# Learned estimates of DFT results

We ran ML-r²SCAN+rVV10 on the (11-20) surface of YAgS2 (R3m) and found that its ionization energy is 5.50 eV.
We ran ML-r²SCAN+rVV10 on the (001) surface of Sn2SeS (P21/m) and found that its ionization energy is 4.68 eV.
We ran ML-r2SCAN on the (010) surface of Li3C2Br (Cm) and found that its ionization energy is 5.79 eV.
We ran ML-r2SCAN on the (311) surface of InAlSe3 (C2/m) and found that its ionization energy is 6.10 eV.
We ran ML-r2SCAN on the (11-1) surface of Tl2CeAcSe4 (P2/m) and found that its ionization energy is 3.92 eV.
When the (102) surface of RbLiO (P4/nmm) is calculated with ML-r2SCAN, the ionization energy is 2.23 eV.
When the (001) surface of Mg4OF6 (P-42m) is calculated with ML-r2SCAN, the ionization energy is 7.50 eV.
We ran ML-r2SCAN on the (001) surface of SrZr4Cd3WN10 (P2/m) and found that its ionization energy is 2.86 eV.
We ran ML-r2SCAN on the (112) surface of NaScGeO4 (Pnma) and found that its ionization energy is 6.28 eV.
When the (10-1) surface of Sc3TiO6 (P21/m) is calculated with ML-r2SCAN, the ionization energy is 2.87 eV.
We ran ML-r2SCAN on the (10-10) surface of KTaS2 (P-6m2) and found that its ionization energy is 2.78 eV.
When the (111) surface of Li6O(SO4)2 (Fm-3m) is calculated with ML-r²SCAN+rVV10, the ionization energy is 5.86 eV.